Machine-learned estimates follow: all values approximate what the named method would give, and none is a calculation or measurement. Some random noise has been added.

Property: capture energy (drop in energy on adding one neutral interstitial to the neutral cluster); system: one Ni atom in an interstitial position added to a monovacancy with four Ga substituted in its first shell in germanium; ML-estimated HSE06 value: 2.4 eV.
The interstitial-to-cluster binding energy for the defect in Ge (Fd-3m) made by adding the Ru interstitial to the Sb4V complex (remark: all defects neutral), according to ML-estimated HSE06, is about 1.6 eV.
Turning to the defect in Ge (Fd-3m) made by adding the S_i defect to a vacancy with one P on neighbouring lattice sites, the ML-estimated HSE06 attachment energy (one extra neutral interstitial joining a neutral cluster, positive if bound) amounts to 3.1 eV.
Within the ML-estimated HSE06 approximation, the binding energy (neutral pair relative to its separate neutral parts, positive if bound) for a single Be atom replacing N as a nearest neighbour of one Cu atom in an interstitial position in orthorhombic Si2N2O takes the value about 3.0 eV.
Q: What is the ML-estimated r2SCAN minimum segregation energy (interface minus semiconductor interior, at the most favourable site) for ScSi on Ge(110) with a single H interstitial at the interface (remark: an idealized interface)? A: -2.0 eV.
With ML-estimated r2SCAN+rVV10, the separation energy per unit area (after relaxation, impurity kept on the side that minimizes the energy) for Sn(100) on C-ended tungsten carbide-type WC(0001) with Si at a coverage of 0.90 ML between them (remark: this method has passed no lab check, and failed one on pairs that react) is 1.2 J/m2.
The ML-estimated r2SCAN number for the interfacial segregation energy (energy at the preferred interface site, taking the semiconductor interior as zero) of Ti at an interstitial site at an interface site in the Y5Ge3 (Mn5Si3 type)/Ge(111) stack (remark: an idealized interface) is -2.6 eV.
Within the ML-estimated HSE06 approximation, the binding energy (cost of moving the two defects far apart, all species neutral) for the nearest-neighbour configuration of the C interstitial and an interstitial N atom in zinc-blende CdTe takes the value about 4.0 eV.
Question: For Au at an interstitial site in the first coordination shell of an interstitial Cr atom in GeO2 (P3121), what is the neutral-state binding energy in ML-estimated HSE06? Answer: about 2.4 eV.
The table lists the ML-estimated HSE06 binding energy (separated minus paired, all defects neutral) for Y at a site normally held by Cu and the Li interstitial in adjacent positions in the Cu2O (Pn-3m) lattice as 0.9 eV.
Our ML-estimated HSE06 estimate of the pair dissociation energy (energy needed to split the neutral pair into isolated neutral defects) for the first-neighbour pair formed by a single Ti interstitial and one S atom in place of a host O atom in rutile TiO2 is 0.6 eV.
Within ML-estimated HSE06, the neutral binding energy (referenced to the two isolated neutral defects, positive if pairing is favoured) for a complex of one Ga atom in place of a host Ge atom and Pt substituting for Ge at nearest-neighbour separation in quartz-type GeO2 comes to 1.7 eV.
